Surrogate-model predictions for possibly hypothetical materials (not first-principles results):

When an a-Be0.9Mg0.1O/InAs stack is calculated with ML-r2SCAN with hybrid band edges (remark: a learned potential made the glass; this method failed a lab check), the conduction-edge offset (barrier for electrons) is 4.46 eV.
When the In0.6875Al0.3125As0.5625Sb0.4375/AlxGa1−xSb (x = 0.5625) heterojunction, pseudomorphic on InAs0.4375P0.5625(110) is calculated with ML-HSE06+SOC (remark: this method failed a lab check), the ΔEc (Al0.5625Ga0.4375Sb relative to In0.6875Al0.3125As0.5625Sb0.4375) is 0.41 eV.
When ZnFeTa4O12 [#65] (temp. 300 K) is calculated with ML-r2SCAN+U, the isotope-pure lattice thermal conductivity (LTC) is 4.9 W/m-K.
We ran ML-r2SCAN with HSE06 band edges on LaCu2 in contact with Si(100) (remark: this method failed a lab check) and found that its n-type Schottky barrier is 0.20 eV.
When the Ge1−xSnx (x = 0.125)/AlAs heterojunction, pseudomorphic on AlAs(001) is calculated with ML-HSE06+SOC (remark: this method failed a lab check), the ΔEc (AlAs relative to Ge0.875Sn0.125) is 0.10 eV.
When the Se_Sn defect in Pt2SnSe6 [#12] is calculated with ML-DFT-HSE06 (remark: further charges may be stable), the donor level (0/+1) above Ev is 0.09 eV.
We ran ML-r2SCAN+rVV10 with HSE06 band edges on MoN(11-20) on top of InGaN2(010) [wurtzite (10-10)] (remark: this method failed a lab check) and found that its n-type Schottky barrier is -0.20 eV.
We ran ML-DFT-r2SCAN on RuZnSn4 [#140] and found that its shear elastic modulus is 55 GPa.